Surrogate-model predictions

Pt$_{3}$Te$_{4}$(0001) deposited on ScAl$_{3}$(111) by estimated r2SCAN+rVV10 -> work of separation (WoS) 1.08 J/m²